Approximate values from a learned model for possibly hypothetical materials (not first-principles results)

We ran ML-r2SCAN+rVV10 on the Ba4Sb3(1 0 0) surface in I-43d and found that its tensile surface stress averaged over directions is 0.20 N/m.
When the LiZn(0 0 1) surface in Cmcm is calculated with ML-r2SCAN, the tensile surface stress averaged over directions is 0.39 N/m.
We ran ML-r2SCAN+rVV10 on the TiS3(1 0 -1) surface in P21/m and found that its tensile surface stress averaged over directions is 0.14 N/m.
When the Pd3Pb2P(1 0 0) surface in Cmc21 is calculated with ML-r2SCAN, the tensile surface stress averaged over directions is 0.85 N/m.